Learned estimates of DFT results for real and hypothetical materials (not simulated directly):

ML-r²SCAN gives La2TeOF2 (P4mm) a high-frequency dielectric constant ε_∞ of 5.29.